Predictions of a model fitted to DFT for possibly hypothetical materials (not simulated directly)

Calculations on Cs₂Cu₂TiSe₄ (space group P4₂/mcm) with ML-r2SCAN+rVV10 and r2SCAN yield a hole polaron binding energy of 31 meV.

Calculations on In₅As₃S₃ (space group Pmm2) with ML-r²SCAN yield a hole polaron binding energy of 21.4 meV.